compound	symmetry	theory	hole effective mass m_h* [m0]
C7H7LiO4	P21/c	ML-r2SCAN+rVV10	7.9
MgNb6O16	Cm	ML-DFT (r2SCAN)	4.5
TlGeAsO6	P2/m	ML-r2SCAN+rVV10	2.87
Mn5Ge3Se2O20	P42/mcm	ML-r2SCAN+U	5.2